formula	space group	theory	stiffness matrix element C12 [GPa]
tetragonal Au9TaSc2	No. 123	ML-r²SCAN	135
SrSc2Pt2	I4/mmm	ML-r²SCAN	66
monoclinic lithium hexahydroxostannate (Li2Sn(OH)6)	No. 14	ML-r²SCAN	28
rhombohedral Ag10YBa2F10	No. 166	ML-r²SCAN	60
Sc5CoGe4	P4/mmm	ML-r²SCAN	74
tetragonal GaZr5	No. 123	ML-r²SCAN	66
tetragonal CdMn2Ti3	No. 123	ML-r²SCAN	63
monoclinic TiZn4B2Sb4Mo2	No. 8	ML-r²SCAN	52
tetragonal ordered Zn5Si0.5Sn0.5	No. 115	ML-r²SCAN	59
monoclinic cesium hexachloroniobate(V) (CsNbCl6)	No. 14	ML-r2SCAN+rVV10	11
tetragonal MnV2Cu2	No. 139	ML-r²SCAN	87
monoclinic Tc3Sr2O8	No. 12	ML-r2SCAN+U	80